Estimates for ideal, clean interfaces

Q: What does estimated r2SCAN+rVV10 give for orthorhombic Sn2S3(001) covered by hexagonal Co(10-11) (remark: this method failed a lab check: work of separation)?
A: The work of separation W_sep is 2.02 J m⁻².

Task: estimate the estimated r2SCAN+rVV10 result for a CuPd(110)/N-ended antiperovskite-structured Ti3AlN(001) stack (remark: this method has passed no lab check, and failed one on pairs that react).
Answer: work of separation W_sep 3.25 J m⁻²

Q: What does estimated r2SCAN+rVV10 give for orthorhombic BiTi8O7(010) covered by tetragonal Cr5B3(112)?
A: The work of separation W_sep is 3.02 J m⁻².

Q: What does estimated r2SCAN+rVV10 give for Fm-3m PtIn2(110) on P4mm BaTiO3(110) (remark: this method failed a lab check: work of separation)?
A: The work of separation W_sep is 0.82 J m⁻².

Q: What does estimated r2SCAN+rVV10 give for cubic Si(110) covered by L12-ordered CuAu3(111) (remark: this method failed a lab check: work of separation)?
A: The work of separation W_sep is 2.38 J m⁻².

Task: estimate the estimated r2SCAN+rVV10 result for Fd-3m HfW2(110) on Im-3m W(110).
Answer: work of separation W_sep 5.66 J m⁻²

Task: estimate the estimated r2SCAN+rVV10 result for Pm-3m TiRu(110) on R-3m La2GeI2(0001) (remark: this method failed a lab check: work of separation).
Answer: work of separation W_sep 0.77 J m⁻²

Q: What does estimated r2SCAN+rVV10 give for a Ni(001)/WC-ended ζ-Fe2N-structured W2C(110) stack (remark: this method has passed no lab check, and failed one on pairs that react)?
A: The work of separation W_sep is 4.37 J m⁻².